Predictions of a model fitted to DFT for known or invented materials (not simulated directly).

trigonal Sc-Hf-Ga compound Sc3HfGa8 (space group P3m1, No. 156); ML-r²SCAN; imaginary dielectric function ε_2 (interband only) at 2 eV: 26
CaNiSb (space group Pnma); ML-r²SCAN; imaginary dielectric function ε_2 (interband only) at 2 eV: 9
orthorhombic Y4CoSi8NiAu6 (space group Pmm2, No. 25); ML-r²SCAN; imaginary dielectric function ε_2 (interband only) at 2 eV: 18
tetragonal Ca-Zn-In compound CaZnIn2 (space group I4/mmm, No. 139); ML-r²SCAN+rVV10; imaginary dielectric function ε_2 (interband only) at 2 eV: 19
Ti2ZrSi (space group Cmcm); ML-r²SCAN; imaginary dielectric function ε_2 (interband only) at 2 eV: 21
V2ScAl (space group Fd-3m); ML-r²SCAN; imaginary dielectric function ε_2 (interband only) at 2 eV: 20
Ba3Zr2Ni2 (space group C2/m); ML-r²SCAN; imaginary dielectric function ε_2 (interband only) at 2 eV: 15
orthorhombic Ga-Ag-Sn-Mo compound GaAg4SnMo6 (space group Fmm2, No. 42); ML-r²SCAN; imaginary dielectric function ε_2 (interband only) at 2 eV: 26
tetragonal Cu-Ag-Sn compound Cu8AgSn2 (space group P42/mnm, No. 136); ML-r²SCAN; imaginary dielectric function ε_2 (interband only) at 2 eV: 11
monoclinic U4GaSe2S (space group P2/m, No. 10); ML-r²SCAN; imaginary dielectric function ε_2 (interband only) at 2 eV: 13
orthorhombic Cu-Ga-Bi compound Cu2GaBi (space group Pmmn, No. 59); ML-r²SCAN; imaginary dielectric function ε_2 (interband only) at 2 eV: 23
cubic BaIrGe3 (barium iridium germanide) (space group Pm-3m, No. 221); ML-r²SCAN; imaginary dielectric function ε_2 (interband only) at 2 eV: 20
V25In9Rh6 (space group Cm); ML-r²SCAN; imaginary dielectric function ε_2 (interband only) at 2 eV: 29
Cu8NiPd10Pt (space group P-31m); ML-r²SCAN; imaginary dielectric function ε_2 (interband only) at 2 eV: 17
hexagonal WMo4TcC6 (tungsten molybdenum technetium carbide) (space group P-62m, No. 189); ML-r²SCAN; imaginary dielectric function ε_2 (interband only) at 2 eV: 20
hexagonal Zr-Ni-Ir-Zn compound Zr3NiIr2Zn3 (space group P-62m, No. 189); ML-r²SCAN; imaginary dielectric function ε_2 (interband only) at 2 eV: 22
cubic Sc4AsS3 (space group Pm-3m, No. 221); ML-r²SCAN; imaginary dielectric function ε_2 (interband only) at 2 eV: 2.2
cubic LiLaZn13SnRh (space group F-43m, No. 216); ML-r²SCAN; imaginary dielectric function ε_2 (interband only) at 2 eV: 31
tetragonal V-Nb compound VNb3 (space group P4/mmm, No. 123); ML-r²SCAN; imaginary dielectric function ε_2 (interband only) at 2 eV: 21
tetragonal CaAl8Pd4Pt2Rh (space group P4/mmm, No. 123); ML-r²SCAN; imaginary dielectric function ε_2 (interband only) at 2 eV: 9
PtRhP (space group Pnma); ML-r²SCAN; imaginary dielectric function ε_2 (interband only) at 2 eV: 22
tetragonal Co2NiSnN (cobalt nickel tin nitride) (space group P4/mmm, No. 123); ML-r²SCAN; imaginary dielectric function ε_2 (interband only) at 2 eV: 17
Rb5H4 (space group P-3m1); ML-r²SCAN+rVV10; imaginary dielectric function ε_2 (interband only) at 2 eV: 0.28
orthorhombic Sr-Pt-Mn compound Sr3Pt2Mn3 (space group Cmcm, No. 63); ML-r²SCAN; imaginary dielectric function ε_2 (interband only) at 2 eV: 13
tetragonal Tm-Cu-Pb compound Tm2Cu2Pb (space group P4/mbm, No. 127); ML-r²SCAN; imaginary dielectric function ε_2 (interband only) at 2 eV: 18
tetragonal ErRh2CuB (erbium rhodium copper boride) (space group P4/mmm, No. 123); ML-r²SCAN; imaginary dielectric function ε_2 (interband only) at 2 eV: 21
orthorhombic HfTiGe4 (hafnium titanium germanide) (space group F222, No. 22); ML-r²SCAN; imaginary dielectric function ε_2 (interband only) at 2 eV: 26
monoclinic Y3Sn2Si2 (yttrium tin silicide) (space group C2/m, No. 12); ML-r²SCAN; imaginary dielectric function ε_2 (interband only) at 2 eV: 18
rhombohedral Mg-Mn-Rh compound Mg3MnRh3 (space group R-3m, No. 166); ML-r²SCAN; imaginary dielectric function ε_2 (interband only) at 2 eV: 19
monoclinic La4B21As3Ru8 (space group Pm, No. 6); ML-r²SCAN; imaginary dielectric function ε_2 (interband only) at 2 eV: 17
rhombohedral Ge2MgCu2 (space group R-3m, No. 166); ML-r²SCAN+rVV10; imaginary dielectric function ε_2 (interband only) at 2 eV: 14
orthorhombic Y12Er3Zn7Ga6Fe4 (space group Pmn21, No. 31); ML-r²SCAN; imaginary dielectric function ε_2 (interband only) at 2 eV: 19